Crystal & Theory & Remark & Electron barrier [eV] \\
\hline
Ti₅Ge₃/Si(001) & ML-r2SCAN with HSE06 band edges & this method failed a lab check & 0.31 \\
Pd5In3 on GaAs(110) & ML-r2SCAN with HSE06 band edges & this method failed a lab check & 0.70 \\
ZrVSi/GaN(101̄0) & ML-r2SCAN with HSE06 band edges & this method failed a lab check & 0.85 \\
Ni₂B/4H-SiC(0001) & ML-r2SCAN with HSE06 band edges & this method failed a lab check & 1.52 \\
GdB6 on ZnTe(001) & ML-r2SCAN with HSE06 band edges & this method failed a lab check; 4f levels left out & 0.91 \\
ScPd₂Ga/c-BN(001) & ML-r2SCAN with HSE06 band edges & this method failed a lab check & 3.11 \\
WIr₃/GaP(001) & ML-r2SCAN with HSE06 band edges & this method failed a lab check & 1.11 \\
Nb2AlC on AlN(10-10) & ML-r2SCAN with HSE06 band edges & this method failed a lab check & 2.62 \\